Learned estimates of DFT results for possibly hypothetical materials:

LiAl2VGe6N12 (space group I-42m) | ML-r2SCAN meta-GGA | estimated Eg: 2.1 eV
a-Rh47Ge10Se43 | ML-r²SCAN+rVV10 (remark: a learned potential made the glass) | ρ: 7.0 g/cm^3
amorphous 26.7La2O3-48SiO2-18.7TiO2-6.7Sc2O3 (mol%) | ML-r2SCAN meta-GGA (remark: a learned potential made the glass) | energy of formation: -3.4 eV/atom
amorphous SiO2/HfO2 with an oxide layer of 75% Sn and 25% Ta | ML-r2SCAN meta-GGA (remark: a learned potential made the glass; this method failed a lab check; the HfO2 is largely crystalline) | ΔVth: -0.09 V
La3Li2C (space group I4/mmm, tetragonal), lithium–lanthanum anti-site defect pair, charge: 0 | ML-r2SCAN meta-GGA | E_f (close antisite pair): 1.0 eV
junction between Ga0.5625Al0.4375N and Al0.625In0.375N grown on AlN(0001) | ML-HSE06 + spin-orbit coupling (remark: this method failed a lab check) | valence band offset ΔEv (positive if lower in In0.375Al0.625N): -0.5 eV
Co2SrAsN (space group Cmcm, orthorhombic), (010) surface plane | ML-r2SCAN meta-GGA | surface formation energy: 1.0 J m⁻²
TcW3 (space group Cmmm, orthorhombic) | ML-r2SCAN meta-GGA | estimated Eg: 0.0 eV
ScLuTe2Se2 (space group C2/c, monoclinic) | ML-r2SCAN meta-GGA | ε∞ (r2SCAN): 11
beryllium selenide (space group P6_3mc, hexagonal), interstitial hydrogen atom (H_i), growth conditions most conducive to defect formation | ML-r²SCAN with HSE06 band edges (remark: further charges may be stable) | ΔHf (EF = E_VBM + Eg/2): 2.3 eV
Na10Li5Ta3O15 (space group Pnn2) | ML-r²SCANh | formation enthalpy: -2.3 eV/atom
Al3In4Cu6Sb3S15 (space group Fdd2) | ML-HSE06 with spin-orbit coupling where it matters, averaged at 300 K, over all directions | avg. mh* at the HSE06 level: 1.8 m_e